To the reader: each result here is what a machine-learned model estimates the named functional would give, not a calculation or measurement. Some random noise has been added.

The relaxed interfacial work of separation obtained with ML-predicted r2SCAN+rVV10 for Cr(110) deposited over a sheet density of 8.6e14 O atoms per cm² on N-ended TaN(11-21) (ε-TaN structure) (remark: this method has passed no lab check, and failed one on pairs that react) is 1.7 J/m2.
ML-predicted r2SCAN+rVV10 | wurtzite-type ZnO(11-20) covered first with 12.6 C atoms per square nanometre and then with Pd(111) (remark: this method failed a lab check: a work of adhesion's change between two substrates) | relaxed separation energy per unit area | 0.85 J/m2
For reference, the ML-predicted r2SCAN relaxed work of separation (cost per unit area of detaching the film, with the impurity on the more favourable face) for Cu(111) bonded to IrO2(101) (rutile structure) with O at 6.1 atoms per nm² in between (remark: not checked against measurements) is 2.0 J/m2.
We report the ML-predicted r2SCAN+rVV10 interfacial work of separation (both surfaces relaxed, impurity retained by the one that binds it more strongly) for Au(001) on rock salt-type TaC(001) with Ti at a dose of 6.3e14 cm^-2 between them (remark: this method has passed no lab check, and failed one on pairs that react) as 2.9 J/m2.
For the CuPd(110)/monoclinic tungsten trioxide-type WO3(010) junction incorporating 6.3e14 atoms/cm² of H (remark: not checked against measurements), ML-predicted r2SCAN gives the relaxed work of separation as 0.40 J/m².
Turning to a film of Ni(111) on scheelite-type SrMoO4(001) with 8.6 atoms/nm² of B at the interface (remark: this method failed a lab check: a work of adhesion's change between two substrates), the ML-predicted r2SCAN+rVV10 work of separation (relaxed, with the impurity staying on whichever surface gives the lower energy) amounts to 1.20 J/m2.
Question: For the TiAl(101)/TiSi-ended Ti5Si3(0001) (Mn5Si3 structure) stack with 3.1 F atoms per square nanometre between the layers (remark: this method has passed no lab check, and failed one on pairs that react), what is the separation energy per unit area (after relaxation, impurity kept on the side that minimizes the energy) in ML-predicted r2SCAN+rVV10? Answer: 2.2 J/m².
